Machine-learning estimates (not calculations)

| Crystal | Space group | Case | Theory | Result |
|---|---|---|---|---|
| Ca6Pa3Cu3Ge10 | P6/mmm, hexagonal | - | ML-DFT (r2SCAN) | estimated band gap 0.00 eV |
| CaMnTi2O6 | R3, rhombohedral | neutral missing O atom, O-rich conditions | ML-r2SCAN+U | defect formation energy 6.15 eV |